Fm-3m NdTe(100) on Pnnm OsSb2(101) was studied in ML-r²SCAN+rVV10 with HSE06 band edges (remark: this method failed a lab check; 4f levels left out), where its electron barrier equals 0.59 eV.
Within ML-r²SCAN+rVV10 with HSE06 band edges, BiOI(001)/Rb₂S₃(010) is found to have a valence offset (film less substrate) of -1.92 eV.